{"compound": "Ga/InGaP (In fraction 0.0625) heterojunction on a (110) GaAs substrate", "method": "ML-HSE06 + spin-orbit coupling", "remark": "this method failed a lab check", "band offset CBM(In₀.₀₆₂₅Ga₀.₉₃₇₅P) − CBM(Ga) [eV]": 0.14}
{"compound": "triclinic YBi₂SbO₆", "space_group": "P1, triclinic", "method": "ML-r²SCAN+U", "bulk modulus B [GPa]": 46.8}
{"compound": "rhombohedral zinc indium oxide Zn₃In₂O₆", "space_group": "R3m, rhombohedral", "method": "ML-r2SCAN", "remark": "without LO-TO splitting", "top zone-centre optical mode [cm^-1]": 645}
{"compound": "Ca2Zr3", "space_group": "Cmmm", "method": "ML-r²SCAN+rVV10", "shear modulus of elasticity [GPa]": 22.0}
{"compound": "monoclinic platinum gallium bromide PtGa₂Br₈", "space_group": "C2/c, monoclinic", "method": "ML-r²SCAN+U+rVV10", "effective mass of holes [m₀]": 7.4}
{"compound": "NaFe4Al5Mo6O32", "space_group": "P1", "method": "ML-r²SCAN+U", "formation enthalpy [eV per atom]": -2.27}
{"compound": "trigonal BaSr₂GeSe₄", "space_group": "P3₁21, trigonal", "system": "Se-site P, Δμ at the growth limit of lowest defect ΔHf", "method": "ML-r²SCAN+rVV10 with HSE06 band edges", "remark": "further charges may be stable", "defect formation energy E^f for a mid-gap Fermi level [eV]": 1.14}
{"compound": "potassium in nickel at 400 K", "method": "ML-r2SCAN", "grain boundary segregation free energy [eV]": -2.03}
{"compound": "hexagonal strontium palladium antimonide Sr₆PdSb₂(112̄1) surface", "space_group": "P6̄2m, hexagonal", "method": "ML-r2SCAN", "surface energy per unit area [J/m2]": 0.53}
{"compound": "HfTiNbZn", "space_group": "P4mm", "method": "ML-r²SCAN+rVV10", "formation enthalpy [eV per atom]": -0.09}
{"compound": "monoclinic magnesium cadmium selenide Mg₂CdSe₃", "space_group": "Cc, monoclinic", "system": "at a temperature of 300 K", "method": "ML-r²SCAN+rVV10", "isotope-pure lattice thermal conductivity (LTC) [W/mK]": 5.6}
{"compound": "RuAl (110) [Pm3̄m]/CaGe₂O₅ (010) [P1̄] junction", "method": "ML-r²SCAN+rVV10", "remark": "this method failed a lab check", "W_sep [J/m2]": 1.39}
{"compound": "monoclinic Ca₈AuZn₂ intermetallic", "space_group": "C2/m, monoclinic", "method": "ML-r2SCAN", "estimated Eg [eV]": 0.00}
{"compound": "monoclinic strontium zirconium tin sulfide Sr₂ZrSnS₆", "space_group": "P2₁/c, monoclinic", "method": "ML-r2SCAN", "bulk modulus B [GPa]": 71}
{"compound": "non-crystalline silicon aluminum oxynitride (Si₀.₉Al₀.₁O₁.₁₄₃N₀.₅₃₈)", "method": "ML-r2SCAN", "remark": "a learned potential made the glass", "E_form [eV per atom]": -2.23}
{"compound": "hexagonal potassium zinc antimonide KZnSb(202̄1) surface", "space_group": "P6₃/mmc, hexagonal", "system": "from the bulk band edges", "method": "ML-HSE06", "ionisation energy [eV]": 3.75}
{"compound": "rhombohedral chromium tin antimonide Cr₆SnSb", "space_group": "R3̄m, rhombohedral", "method": "ML-r2SCAN", "formation enthalpy [eV per atom]": 0.09}
{"compound": "K2GaSb2", "space_group": "Pnma", "system": "Sn on Sb's site", "method": "ML-HSE06", "remark": "further charges may be stable", "acceptor ionization energy (0/-) [eV]": 0.66}
{"compound": "trigonal sodium thallium mercury fluoride NaTlHgF₆", "space_group": "P3̄1c, trigonal", "method": "ML-r2SCAN", "effective mass of holes [m₀]": 5.8}
{"compound": "rhombohedral SnGe₇Te₈", "space_group": "R3m, rhombohedral", "system": "at a temperature of 300 K", "method": "ML-r²SCAN+rVV10", "isotope-pure lattice thermal conductivity (LTC) [W/mK]": 2.40}
{"compound": "tetragonal ScPd₉Ag₂ intermetallic", "space_group": "P4/mmm, tetragonal", "method": "ML-r2SCAN", "plasma energy ħω_p [eV]": 4.42}
{"compound": "orthorhombic strontium copper zirconium oxide SrCu₂ZrO₄(100) surface", "space_group": "Pbcm, orthorhombic", "method": "ML-r2SCAN", "ionisation energy [eV]": 3.75}
{"compound": "Na2USiO6", "space_group": "P42/m", "method": "ML-HSE06", "estimated Eg [eV]": 4.26}
{"compound": "AcGe6N9", "space_group": "Cmcm", "method": "ML-r2SCAN", "effective mass of holes [m₀]": 2.25}
{"compound": "monoclinic Nd₂ZnMg intermetallic", "space_group": "P2₁/m, monoclinic", "method": "ML-r2SCAN", "shear modulus of elasticity [GPa]": 18.0}
{"compound": "monoclinic KTlSiTe₂S", "space_group": "C2/m, monoclinic", "method": "ML-r²SCAN+rVV10", "bulk modulus B [GPa]": 17.2}
{"compound": "trigonal SrCa(SO₄)₂", "space_group": "P3̄m1, trigonal", "system": "at a temperature of 300 K", "method": "ML-r2SCAN", "isotope-pure lattice thermal conductivity (LTC) [W/mK]": 1.42}
{"compound": "bromine in aluminum at 600 K", "method": "ML-r2SCAN", "grain boundary segregation free energy [eV]": -1.63}
{"compound": "Sn₂S₃ (101) [Pnma]/TaN (101̄0) [P6̄m2] junction", "method": "ML-r²SCAN+rVV10", "remark": "this method failed a lab check", "W_sep [J/m2]": 0.41}
{"compound": "non-crystalline Ge₀.₄₈W₀.₁₉Sn₀.₁₈Al₀.₁₅O₂.₁₂", "method": "ML-r²SCAN+rVV10", "remark": "a learned potential made the glass", "mass per unit volume [g cm⁻³]": 4.62}
{"compound": "β-Al0.5Ga1.5O3/β-Al1.25In0.5Ga0.25O3 on β-Al0.25In0.25Ga1.5O3(010)", "method": "an ML model of a dielectric-dependent hybrid + spin-orbit coupling", "remark": "this method failed a lab check", "band offset VBM(β-Al₀.₅Ga₁.₅O₃) − VBM(β-Al₁.₂₅In₀.₅Ga₀.₂₅O₃) [eV]": 0.24}
{"compound": "trigonal TiGe₂N₄", "space_group": "P3̄m1, trigonal", "method": "ML-r²SCAN+rVV10", "average electron effective mass [m₀]": 0.74}